Q: What does ML-r2SCAN+rVV10 give for Cu(111) on In2O3(0001) (corundum structure) (remark: this method failed a lab check)?
A: The ideal work of separation is 1.33 J m-2.

Q: What does ML-r²SCAN give for the tetragonal Al3 Ni15 Pt6 Zn10(001) surface (space group No. 139)?
A: The E_vac − E_F is 4.73 eV.

Q: What does ML-HSE06 + spin-orbit coupling give for a Zn0.625Mg0.375S0.9375Te0.0625/ZnS0.4375Se0.5625 heterostructure, (001) orientation, at the in-plane lattice constant of InP (remark: this method failed a lab check)?
A: The valence band offset E_v(Zn0.625Mg0.375S0.9375Te0.0625) − E_v(ZnS0.4375Se0.5625) is -0.28 eV.

Task: estimate the ML-HSE result for orthorhombic B1 Na2 O3 Tl1 (space group No. 59).
Answer: high-frequency dielectric constant ε_∞ 3.27